Rough figures, taken from calculations and perturbed at random.

Entry for tetragonal PrOI(001)/tetragonal CaGeN$_2$(100) (remark: 4f levels left out): approximate r2SCAN+rVV10 with HSE06 band edges valence band offset (PrOI relative to CaGeN$_2$) = about -2.08 eV.
Note that the approximate HSE06 hybrid DFT pair binding energy for neutral pair from neutral constituents (positive means attraction) for the Si-vacancy pair ($\mathrm{Si_{Ga}}$–$\mathrm{Vac_{Ga}}$) in IGZO (P2/m, ordered mixed crystal) (remark: Si_Ga–v_Ga can rearrange into a lower defect; the host may rearrange around v_Ga(0); v_Ga can rearrange into a lower defect) is about 2.0 eV.
At the approximate r2SCAN (Ansatz, relaxing) level, the segregation energy per defect for the Cu Σ11(113) grain boundary with C at interstitial site 1, C substituted at the loose site and a vacancy at the tight site in a 3-fold supercell is -0.83 eV.
Next is Se in place of Ge or Si at the interface of Si on Si0.75Ge0.25(001) (1.66×10¹⁴ per cm²) (remark: the alloy is an ordered stand-in), where approximate r2SCAN meta-GGA puts the substitutional impurity energy on the germanium site in the sixth atomic plane of Si$_{0.75}$Ge$_{0.25}$, referenced to the principal interface site at -0.01 eV.
Within the approximate r2SCAN with HSE06 band edges approximation, the hole Schottky barrier for the ZnO(0001)/LaC$_2$ interface (remark: this method failed its lab check) takes the value 2.92 eV.
Approximate HSE06 hybrid DFT | the vacancy-H pair ($\mathrm{Vac_{Ti}}$–$\mathrm{H_{i}}$) in anatase titanium dioxide (remark: the host may rearrange around v_Ti–H_i(0); the host may rearrange around v_Ti(0)) | pair binding energy for neutral pair from neutral constituents (positive means attraction) | about 2.47 eV
The approximate r2SCAN meta-GGA data give the E$_a$ for diffusion for vacancy-mediated Pd diffusion on the Mo sublattice in molybdenum as about 3.75 eV.
Density functional theory with approximate r2SCAN meta-GGA puts the segregation energy per defect for a Σ9(221) copper grain boundary with carbon in interstice 1, oxygen substituted at the spacious site and sulfur substituted at the tight site at about -0.53 eV.
This section concerns Cu(111) on WO3(010) (monoclinic tungsten trioxide structure), whose electron Schottky barrier in approximate r2SCAN+rVV10 with HSE06 band edges is -0.4 eV.
Approximate HSE06 hybrid DFT puts the pair binding energy for $\mathrm{La_{Sr}}$ (q = +1) + $\mathrm{Mg_{Ti}}$ (q = 0) → ($\mathrm{La_{Sr}}$-$\mathrm{Mg_{Ti}}$) (q = +1) (positive means attraction) for the La-Mg pair ($\mathrm{La_{Sr}}$–$\mathrm{Mg_{Ti}}$) in antiferrodistortive strontium titanate (remark: sensitive to the host's soft mode; the perfect host can distort, which the reference lacks; the host may rearrange around La_Sr–Mg_Ti(+1); the host may rearrange around Mg_Ti(0)) at -0.78 eV.
[approximate HSE06 hybrid DFT] The pair binding energy for neutral pair from neutral constituents (positive means attraction) for Sn on Si's site next to interstitial C in diamond cubic Si (Fd-3m) is about 0.1 eV.
Method: approximate r2SCAN (VASP, relaxed, k points: 4); property: change in n-type Schottky barrier height; structure: the P-for-Si substitution at plane 4, site 1 (4-fold coordinated by Si) in a-Co$_{0.50}$Si$_{0.50}$-on-Si contact sample 2; value: -0.63 eV.
